Surrogate-model predictions

Calculations on the Cu_i–B_C center in C (Fd-3m) with surrogate DFT-HSE06 yield a pair binding energy for neutral defects (> 0 is attractive) of 5.08 eV.
With ML-estimated DFT-HSE06, we obtain for the H_i–Lu_Si center in beta-Si3N4 (P63/m) a pair binding energy for Lu_Si⁰ + H_i⁺¹ → (Lu_Si–H_i)⁺¹ (> 0 is attractive) of 0.72 eV.
With ML-predicted DFT-HSE06, we obtain for the Re_Hf–Lu_Hf center in m-HfO2 a pair binding energy for neutral defects (> 0 is attractive) of 3.54 eV.
With ML-DFT-HSE06, we obtain for the Ni_i–Co_Si center in diamond cubic Si a pair binding energy for p-type limit, EF = Ev (> 0 is attractive) of 0.32 eV.